Surrogate-model predictions.

ML-r2SCAN+rVV10 gives As at infinite dilution in Bi in R-3m a solution energy E<sub>sol</sub> (elemental solute reference) of 0.29 eV.
ML-r2SCAN gives the gadolinium hexaboride–β-Ga<sub>2</sub>O<sub>3</sub>(-201) interface an interface energy of -2.53 J/m2.
an ML model of the study of adsorption in HSE06+D4 (starting from r2SCAN+rVV10's structures) predicts that the (111) face of Ru<sub>2</sub>AlB<sub>2</sub> in Cmmm has a CO adsorption energy (HSE06+D4) of -1.71 eV.
ML-r2SCAN gives one yttrium and one lanthanum atom with their lattice sites swapped in LaYO<sub>2</sub>Te in I4mm (charge: 0) a formation energy of a close antisite pair of 0.40 eV.
ML-HSEsol gives RbZn<sub>3</sub>In<sub>6</sub>Te<sub>3</sub>P<sub>11</sub> in Cmc2<sub>1</sub> a formation energy per atom of -0.32 eV atom⁻¹.
ML-r2SCAN with hybrid band edges gives amorphous Sn0.9Al0.1O1.95 on InSb (remark: a learned potential made the glass; this method failed a lab check) a ΔE<sub>c</sub> (insulator minus the semiconductor) of 0.14 eV.
ML-r2SCAN predicts that the (130) surface of Sr2FeNiAs5Pd8 in Ibam has a WF of 4.06 eV.
ML-r2SCAN+rVV10 with HSE06 band edges gives R-3m NaInSe2(11-20) on F-43m BeTe(110) an E<sub>v</sub>(film) - E<sub>v</sub>(substrate) of -1.33 eV.
ML-r2SCAN+rVV10 predicts that Ta<sub>0.54</sub>Y<sub>0.46</sub>O<sub>2.04</sub> glass (remark: a learned potential made the glass) has an E-modulus of 105 GPa.
ML-r2SCAN+rVV10 gives the (110) surface of PrIrTe in F-43m a WF of 3.27 eV.
ML-r2SCAN+rVV10 gives Si<sub>3</sub>S<sub>7</sub> in P-1 (remark: without LO-TO splitting) a highest Γ-point phonon frequency of 638 1/cm.
ML-r2SCAN+rVV10 gives CaRuCl<sub>6</sub> in C2 an effective mass of electrons of 13.4 m₀.